Estimates, from a fitted model

Columns: ML-estimated thermal conductivity [W/(m K)]; ML-estimated bulk modulus B [gigapascals]; ML-estimated melting point T_m [K]
P-1 KTe3 = 0.88 15.5 703
HoFe2Al10 = 6.5 112 1398
Rb2Ti(HO)6 = 0.94 31.9 687
In0.8714Ga0.0556Te = 0.82 28.4 894
TlAg = 40.3 52 640
BeAl1.91Cr0.09O4 = 19.3 233 2222
AlNi3Sn = 16.4 148 1363
Sr0.92Ca0.08F2 = 4.37 71 1604
Rb7Sn3PO8 = 0.88 23.4 1030
La2ZnCuS5 = 1.24 74 1541
Ag3NbS3.77Se0.23 = 0.76 27.1 1138
Nb2P7Rh12 = 4.91 218 1737
LaIrZn = 10.1 96 1383
R-3m CuZnS2 = 8.9 82 1266
KSm(WO4)2 = 2.64 104 1585
Cr2SnO4 = 3.60 129 1777
Fe1.92Zn0.08SiO4 = 2.86 143 1597
ScCuB2S = 20.3 133 1697
Ti0.9Hf0.1N0.93 = 43.6 295 3028
CuI2 = 1.48 17.6 649
Ag16Hg2Ge2WO16 = 0.61 72 918
CrSnBrO3 = 3.44 64 1533
B3ErO10Sr4 = 1.56 81 1804
Cu3NbS3.5Se0.5 = 2.84 44.8 1382